Machine-learning estimates, not calculations

[estimated r²SCAN+rVV10] P-43m Cu3NbS4(100) on P-3m1 AgScSe2(10-14): interfacial work of separation = 0.9 J/m2
[estimated r²SCAN+rVV10] TiIr3(100) [Pm-3m]/CuS2(100) [Pa-3] junction: interfacial work of separation = 3.17 J/m2
[estimated r²SCAN+rVV10] TeO3(0001) [R-3c]/WS2(0001) [P6_3/mmc] junction: interfacial work of separation = 0.85 J/m2
[estimated r²SCAN+rVV10] Zr(0001)/Mo2C(111) (remark: this method has passed no lab check, and failed one on pairs that react): interfacial work of separation = 4.33 J/m2
[estimated r²SCAN+rVV10] Ti6O(10-10) [P-31c]/MnIr(112) [P4/mmm] junction: interfacial work of separation = 4.52 J/m2
[estimated r²SCAN+rVV10] TaP(001) [I4_1md]/ZrGe2(010) [Cmcm] junction: interfacial work of separation = 4.38 J/m2
[estimated r²SCAN+rVV10] Ca3AsN(100) [Pnma]/KZnF3(110) [Pm-3m] junction: interfacial work of separation = 0.68 J/m2
[estimated r²SCAN+rVV10] La2Si2O7(001) [P2_1/c]/KMgF3(100) [Pm-3m] junction: interfacial work of separation = 0.86 J/m2
[estimated r²SCAN+rVV10] TaTe4(100) [P4/mcc]/MoTe2(001) [P2_1/m] junction: interfacial work of separation = 0.32 J/m2
[estimated r²SCAN+rVV10] Pt(111) [Fm-3m]/ZnGeO3(0001) [R-3] junction (remark: this method failed a lab check: work of separation): interfacial work of separation = 1.32 J/m2
[estimated r²SCAN+rVV10] YSi(001) [Cmcm]/ZnS(100) [F-43m] junction (remark: this method failed a lab check: work of separation): interfacial work of separation = 1.54 J/m2
[estimated r²SCAN+rVV10] MgCu2(111) [Fd-3m]/AlSb(111)A [F-43m] junction (remark: this method failed a lab check: work of separation): interfacial work of separation = 1.81 J/m2
[estimated r²SCAN+rVV10] AlB2(0001) [P6/mmm]/AgScSe2(0001) [P-3m1] junction (remark: this method failed a lab check: work of separation): interfacial work of separation = 1.36 J/m2
[estimated r²SCAN+rVV10] YIr2(100) [Fd-3m]/HfB2(0001) [P6/mmm] junction: interfacial work of separation = 5.21 J/m2
[estimated r²SCAN+rVV10] Nd2O2Se(0001) [P-3m1]/CaAgP(0001) [P-62m] junction: interfacial work of separation = 0.89 J/m2
[estimated r²SCAN+rVV10] Pm-3m AuZn(100) on Pnma ZrPtGe(100): interfacial work of separation = 3.47 J/m2